{"formula": "RbHgSb", "sg": "P63/mmc", "xc": "ML-DFT-r2SCAN", "lowest Drude plasma frequency [eV]": 0.26}
{"formula": "Cu3La2Pd4Pt", "sg": "P-4m2, no. 115", "xc": "ML-DFT-r2SCAN", "lowest Drude plasma frequency [eV]": 2.86}
{"formula": "BHf4P2Sb", "sg": "P-6m2, no. 187", "xc": "ML-DFT-r2SCAN", "lowest Drude plasma frequency [eV]": 2.25}
{"formula": "Y4Ga12Ag7", "sg": "Cmmm", "xc": "ML-DFT-r2SCAN", "lowest Drude plasma frequency [eV]": 2.50}